Learned estimates of DFT results for real and hypothetical materials:

We ran ML-r²SCAN+rVV10 with HSE06 band edges on the hexagonal BeO (11-20)/cubic TiPtSn (100) interface and found that its barrier height for holes going from the film to the substrate is -4.3 eV.

We ran ML-r²SCAN+rVV10 with HSE06 band edges on the tetragonal AgAlS2 (110)/rhombohedral Tl2O (0001) interface and found that its barrier height for holes going from the film to the substrate is -1.3 eV.

We ran ML-r²SCAN+rVV10 with HSE06 band edges on the cubic AlP (110)/tetragonal Ba4As2O (001) interface and found that its barrier height for holes going from the film to the substrate is -1.1 eV.

We ran ML-r²SCAN+rVV10 with HSE06 band edges on the orthorhombic Sr2Si (100)/cubic PbS (100) interface and found that its barrier height for holes going from the film to the substrate is 0.4 eV.

We ran ML-r²SCAN+rVV10 with HSE06 band edges on the cubic BaO (100)/tetragonal BaTiO3 (100) interface, fit 2 and found that its barrier height for holes going from the film to the substrate is 0.1 eV.

When the cubic MgAl2O4 (110)/tetragonal BaMoO4 (001) interface is calculated with ML-r²SCAN+rVV10 with HSE06 band edges, the barrier height for holes going from the film to the substrate is 0.9 eV.

We ran ML-r²SCAN+rVV10 with HSE06 band edges on the monoclinic LaNbO4 (010)/monoclinic SrAl4O7 (100) interface and found that its barrier height for holes going from the film to the substrate is -0.5 eV.

When the orthorhombic LaGaO3 (100)/hexagonal MoSe2 (0001) interface is calculated with ML-r²SCAN+rVV10 with HSE06 band edges, the barrier height for holes going from the film to the substrate is -2.1 eV.

We ran ML-r²SCAN+rVV10 with HSE06 band edges on the cubic BN (110)/orthorhombic SrHfO3 (101) interface and found that its barrier height for holes going from the film to the substrate is 0.6 eV.

When the cubic RuSi (110)/tetragonal InGaP2 (100) [zincblende (110)] interface is calculated with ML-r²SCAN+rVV10 with HSE06 band edges, the barrier height for holes going from the film to the substrate is 0.8 eV.

We ran ML-r²SCAN+rVV10 with HSE06 band edges on the trigonal Se (10-10)/tetragonal Ba2CaWO6 (110) interface and found that its barrier height for holes going from the film to the substrate is 2.0 eV.

When the cubic SrS (100)/tetragonal AgAlS2 (101) interface is calculated with ML-r²SCAN+rVV10 with HSE06 band edges, the barrier height for holes going from the film to the substrate is 0.0 eV.

We ran ML-r²SCAN+rVV10 with HSE06 band edges on the layered perovskite Ca3Ti2O7 (110)/rhombohedral Al2O3 (01-12) interface, fit 2 and found that its barrier height for holes going from the film to the substrate is 0.2 eV.

We ran ML-r²SCAN+rVV10 with HSE06 band edges on F-43m CdTe(110) on Fd-3m C(100) and found that its barrier height for holes going from the film to the substrate is 0.2 eV.

We ran ML-r²SCAN+rVV10 with HSE06 band edges on the monoclinic TiS3 (001)/rhombohedral AgScO2 (0001) interface and found that its barrier height for holes going from the film to the substrate is -0.3 eV.

When the cubic KCl (100)/monoclinic SrNb2O6 (010) interface is calculated with ML-r²SCAN+rVV10 with HSE06 band edges, the barrier height for holes going from the film to the substrate is -0.3 eV.